Machine-learning estimates for possibly hypothetical materials (not calculations):

ML-r2SCAN+rVV10 run on single-layer WSSe (Se side down)/Rh(100) interface finished: work of adhesion W_adh for rigid separation = 1.38 J/m²
ML-r2SCAN+rVV10 run on single-layer TiS₃/Ru(0001) interface finished: work of adhesion W_adh for rigid separation = 3.02 J/m²